Machine-learning estimates (not simulated directly)

* Ta3Nb20Sb2Rh8O3 in #200: ML-DFT-r2SCAN plasmonic quality −ε1/ε2 at 633 nm 0.07
* YNi2ZnW2 in #164: ML-DFT-r2SCAN plasmonic quality −ε1/ε2 at 633 nm 0.03
* Ce3Ga8 in #221: ML-DFT-r2SCAN plasmonic quality −ε1/ε2 at 633 nm 0.23
* Bi4Pd in #87: ML-DFT-r2SCAN plasmonic quality −ε1/ε2 at 633 nm 0.48
* Ba2Cu4In5 in #12: ML-DFT-r2SCAN plasmonic quality −ε1/ε2 at 633 nm 0.41
* TiV2Sb in #40: ML-DFT-r2SCAN plasmonic quality −ε1/ε2 at 633 nm 0.03
* Au3Sn2 in #43: ML-DFT-r2SCAN plasmonic quality −ε1/ε2 at 633 nm 0.90
* ZrAu6Al in #12: ML-DFT-r2SCAN plasmonic quality −ε1/ε2 at 633 nm 0.18
* TbRhSb in #62: ML-DFT-r2SCAN plasmonic quality −ε1/ε2 at 633 nm 0.00
* Hg3C6F5 in #156: ML-DFT-r2SCAN plasmonic quality −ε1/ε2 at 633 nm 0.55
* CaNiAl6 in #97: ML-DFT-r2SCAN plasmonic quality −ε1/ε2 at 633 nm 0.06
* Mg4NbRh4Zn in #65: ML-DFT-r2SCAN plasmonic quality −ε1/ε2 at 633 nm 0.06